Estimated by a model fitted to DFT

crystal & case & functional & complex binding energy (isolated defects minus complex) for ($\mathrm{H_{i}}$-$\mathrm{Li_{i}}$)$^{×}$ from $\mathrm{H_{i}}$′ + $\mathrm{Li_{i}}^{•}$ [eV] \\
\hline
zinc-blende CSi & hydrogen–lithium complex ($\mathrm{H_{i}}$–$\mathrm{Li_{i}}$) & ML-HSE06 & 0.98 \\